Machine-learning estimates, not calculations

| formula | system | theory | migration barrier [eV] |
|---|---|---|---|
| 3C-SiC | Cr on the Si site paired with a Si vacancy with charge +2 | estimated r2SCAN | 6.08 |